Machine-learning estimates, not calculations

{"formula": "C", "sg": "Fd-3m, no. 227", "case": "V_C–Cr_i", "xc": "ML-estimated DFT-HSE06", "complex binding energy for Fermi energy at mid-gap (> 0 is attractive) [eV]": 7.61}
{"formula": "3C-GaP", "case": "Hf_Ga–Te_P", "xc": "ML-estimated DFT-HSE06", "complex binding energy for neutral pair from neutral constituents (> 0 is attractive) [eV]": -0.19}
{"formula": "c-Si", "case": "Be_Si–Pd_Si", "xc": "ML-estimated DFT-HSE06", "complex binding energy for Be_Si[2−] + Pd_Si[+] ⇌ (Be_Si-Pd_Si)[−] (> 0 is attractive) [eV]": 1.23}
{"formula": "α-Al2O3", "sg": "R-3c, no. 167", "case": "S_O–Sn_Al", "xc": "ML-estimated DFT-HSE06", "complex binding energy for Fermi energy at the valence band edge (> 0 is attractive) [eV]": -1.45}
{"formula": "baddeleyite-type HfO2", "case": "Si_O–Zr_Hf", "xc": "ML-DFT-HSE06", "complex binding energy for Si_O[4+] + Zr_Hf[0] ⇌ (Si_O-Zr_Hf)[4+] (> 0 is attractive) [eV]": 0.17}
{"formula": "monoclinic ZrO2", "sg": "P21/c, no. 14", "case": "Ca_Zr–Na_Zr", "xc": "surrogate DFT-HSE06", "complex binding energy for Ca_Zr[2−] + Na_Zr[−] ⇌ (Ca_Zr-Na_Zr)[3−] (> 0 is attractive) [eV]": 0.44}
{"formula": "zinc-blende SiGe", "case": "F_Ge–O_i, ordered alloy phase", "xc": "ML-predicted DFT-HSE06", "complex binding energy for F_Ge[2+] + O_i[0] ⇌ (F_Ge-O_i)[2+] (> 0 is attractive) [eV]": 1.2}
{"formula": "ZrHfO4", "sg": "Pc, no. 7", "case": "Fe_Hf–Na_Zr, ordered alloy phase", "xc": "ML-DFT-HSE06", "complex binding energy for Fe_Hf[0] + Na_Zr[0] ⇌ (Fe_Hf-Na_Zr)[0] (> 0 is attractive) [eV]": 0.77}
{"formula": "beta-Ga2O3", "sg": "C2/m, no. 12", "case": "F_O–C_i", "xc": "ML-estimated DFT-HSE06", "complex binding energy for F_O[+] + C_i[0] + 2 e⁻ ⇌ (F_O-C_i)[−] (> 0 is attractive) [eV]": 0.44}
{"formula": "ZnTe", "sg": "F-43m, no. 216", "case": "Cu_i–Zn_i", "xc": "surrogate DFT-HSE06", "complex binding energy for Cu_i[+] + Zn_i[0] ⇌ (Cu_i-Zn_i)[+] (> 0 is attractive) [eV]": 0.43}
{"formula": "bixbyite In2O3", "case": "F_O–P_O", "xc": "ML-predicted DFT-HSE06", "complex binding energy for F_O[+] + P_O[3+] ⇌ (F_O-P_O)[4+] (> 0 is attractive) [eV]": -0.67}
{"formula": "sinoite (Si2N2O)", "case": "Mn_i–Mn_i", "xc": "surrogate DFT-HSE06", "complex binding energy for neutral pair from neutral constituents (> 0 is attractive) [eV]": 1.02}